Crystal & Space group & Case & Method & Remark & Result \\
\hline
MgPd$_4$Ti$_7$Zn$_{12}$ & P6/mmm & - & ML-DFT (r2SCAN) & - & formation energy -0.35 eV per atom \\
Ir$_2$P(111) [Fm$\bar{3}$m] on TaAs(001) [I4$_1$md] & - & - & ML-r²SCAN+rVV10 & this method failed a lab check & work of separation 4.90 J/m² \\
Ti$_{25.9}$Ca$_{5.4}$B$_{4.7}$O$_{64.1}$ glass & - & - & ML-DFT (r2SCAN) & a learned potential made the glass & static dielectric constant 23.2 \\
Cl$_6$Cs$_2$Pu & P$\bar{3}$m1 & - & ML-r²SCAN+rVV10 and HSE06 & - & static dielectric constant 6.23 \\
Au$_3$Ba$_3$Sn & C2/m & - & ML-DFT (r2SCAN) & - & shear modulus 14.1 GPa \\
AlAs & F-43m & Mo on As's site & ML-r²SCAN with HSE06 band edges & further charges may be stable & transition level above valence band (0/-1) 1.30 eV \\
CrRh$_2$Si & Cmcm & - & ML-DFT (r2SCAN) & - & formation energy -0.58 eV per atom \\
GeInSe & R$\bar{3}$m & As substitutional on Se & ML-hybrid DFT (HSE06) & further charges may be stable & transition level above valence band (0/-1) 0.02 eV \\